These calculated values have been blurred a little, so none is exact.

The short answer is that the approximate r2SCAN segregation energy from bulk Ge for Cu_i at the Ge/Si(110) heterointerface (1.59×10¹⁴/cm²) (remark: another sort of site lies lower) is about -0.52 eV.
[approximate r2SCAN+rVV10] The ideal work of separation for a film of SnS(100) on zinc-blende BN(111)B is about 0.76 J m-2.
In approximate HSE06, the metastable (5+/4+) defect level below the bottom of the conduction band associated with the point defect C(O) in HfZrO4 (Pc, compositionally ordered alloy) (remark: the host may rearrange around C_O(+4)) is 4.2 eV.
Our approximate r2SCAN estimate of the impurity-vacancy binding energy (positive for attraction) for vacancy-mediated Ru diffusion on the Au sublattice in Au is -0.05 eV.
This section concerns a Σ = 13 (320) CSL boundary in molybdenum (second configuration) containing an impurity atom of carbon in interstice 2, whose E_seg per defect in approximate r2SCAN is about -2.72 eV.
The approximate PBE0 prediction for the E_bind (> 0 is attractive) for (La(Hf)–S(O))••••• from La(Hf)′ + S(O)•••••• of the S(O)-La(Hf) associate in m-HfO2 (remark: La_Hf–S_O(+5) may not be converged; the host may rearrange around La_Hf–S_O(+5); the host may rearrange around S_O(+6); S_O(+6) may not be converged; a level of La_Hf–S_O may be missing) is 1.5 eV.
